Learned estimates of DFT results for known or invented materials

When a neutral O vacancy in Al5O6(LaO3) (R3m) (O-rich) is calculated with ML-DFT-r2SCAN, the formation energy is 6.58 eV.

When a neutral vacant germanium site in RhGe7Y6 (P3m1) (germanium-rich environment) is calculated with ML-DFT-r2SCAN, the formation energy is 1.11 eV.

We ran ML-DFT-r2SCAN on a neutral vacant nitrogen site in Ba2LaNO6 (C2/m) (nitrogen-rich environment) and found that its formation energy is 4.45 eV.

When a neutral vacant lanthanum site in lanthanum niobium molybdenum oxide La6Nb2MoO17 (P-4) (lanthanum-rich environment) is calculated with ML-DFT-r2SCAN, the formation energy is 12.57 eV.

We ran ML-DFT-r2SCAN on a neutral O vacancy in Na2TbMoO4(PO4) (Ibca) (O-rich) and found that its formation energy is 5.01 eV.

When a neutral O vacancy in NaUO2(BO3) (Pbcm) (O-rich) is calculated with ML-DFT-r2SCAN, the formation energy is 4.08 eV.

We ran ML-DFT-r2SCAN on a neutral vacant strontium site in strontium rhodium antimonide SrRhSb2 (Cmcm) (strontium-rich environment) and found that its formation energy is 3.43 eV.

We ran ML-DFT-r2SCAN on a neutral S vacancy in K2PdS (Cmcm) (S-rich) and found that its formation energy is 4.25 eV.

We ran ML-DFT-r2SCAN on a neutral Pd vacancy in YPd4Si2 (P42/mnm) (Pd-rich) and found that its formation energy is 1.75 eV.

When a neutral vacant scandium site in scandium zirconium nitride ScZr5N6 (C2/m) (scandium-rich environment) is calculated with ML-DFT-PBEsol, the formation energy is 3.94 eV.

When a neutral As vacancy in InGaAs2 (P-4m2) (As-rich) is calculated with ML-DFT-r2SCAN, the formation energy is 2.75 eV.

When a neutral vacant lithium site in Li3PSe4 (Pmn2_1) (lithium-rich environment) is calculated with ML-r2SCAN+rVV10, the formation energy is 3.38 eV.

We ran ML-DFT-r2SCAN on a neutral vacant oxygen site in Ag2BiCuAl4O12 (Immm) (oxygen-rich environment) and found that its formation energy is 1.62 eV.

When a neutral vacant oxygen site in barium thallium oxide Ba5Tl2O8 (I4/mmm) (oxygen-rich environment) is calculated with ML-r2SCAN+rVV10, the formation energy is 1.69 eV.

When a neutral vacant boron site in BGa7As8 (F-43m) (boron-rich environment) is calculated with ML-DFT-r2SCAN, the formation energy is 1.90 eV.

When a neutral vacant oxygen site in mercury tantalum niobium oxide Hg4TaNb3O12 (R3) (oxygen-rich environment) is calculated with ML-DFT-HSE06, the formation energy is 3.00 eV.